Neural-network predictions for known or invented materials (not calculations)

We ran ML-r²SCAN on Rh$_{3}$V$_{2}$Ta (P4/mmm) and found that its highest spin moment in any atom-centred sphere is 1.1 μB.

We ran ML-r2SCAN+U on MgCo2Cr2(PO4)4 (P1) and found that its highest spin moment in any atom-centred sphere is 2.7 μB.

When RuK$_{2}$F$_{4}$Cl$_{2}$ (C2/m) is calculated with ML-r2SCAN+rVV10, the highest spin moment in any atom-centred sphere is 1.2 μB.

We ran ML-r²SCAN on Li2Cr3TaS8 (Pmna) and found that its highest spin moment in any atom-centred sphere is 2.7 μB.

We ran ML-r²SCAN on Cu$_{4}$Ho$_{2}$Sb$_{5}$ (I4/mmm) (remark: 4f moments left out) and found that its highest spin moment in any atom-centred sphere is 0.3 μB.

When Ag$_{20}$Mn$_{3}$MgSb$_{8}$S$_{26}$ (I$\bar{4}$2m) is calculated with ML-r²SCAN, the highest spin moment in any atom-centred sphere is 4.3 μB.

We ran ML-r2SCAN+U on CuGaCsFrF$_{10}$ (Pnma) and found that its highest spin moment in any atom-centred sphere is 1.0 μB.

We ran ML-r2SCAN+U on VCr$_{3}$AlLiO$_{8}$ (R3m) and found that its highest spin moment in any atom-centred sphere is 2.5 μB.

When ZnAlV$_{6}$ (C2/m) is calculated with ML-r²SCAN, the highest spin moment in any atom-centred sphere is 1.3 μB.

We ran ML-r²SCAN on Al$_{2}$CuNb (P4/mmm) and found that its highest spin moment in any atom-centred sphere is 0.3 μB.

When EuGe$_{2}$VO$_{7}$ (C2) is calculated with ML-r2SCAN+U, the highest spin moment in any atom-centred sphere is 6.1 μB.

We ran ML-r2SCAN+U on TaFe$_{2}$Sr$_{3}$O$_{9}$ (P$\bar{3}$m1) and found that its highest spin moment in any atom-centred sphere is 3.9 μB.

When PbFe$_{3}$PO$_{14}$IrH$_{6}$ (R3m) is calculated with ML-r2SCAN+U, the highest spin moment in any atom-centred sphere is 4.0 μB.

When MnSrLi$_{3}$N$_{3}$ (R$\bar{3}$) is calculated with ML-r²SCAN, the highest spin moment in any atom-centred sphere is 1.7 μB.

We ran ML-r²SCAN on Ni$_{3}$Ce$_{2}$Si$_{5}$ (Ibam) and found that its highest spin moment in any atom-centred sphere is 0.7 μB.

We ran ML-r2SCAN+rVV10 on Cr$_{5}$GeBi$_{2}$ (Pbam) and found that its highest spin moment in any atom-centred sphere is 3.3 μB.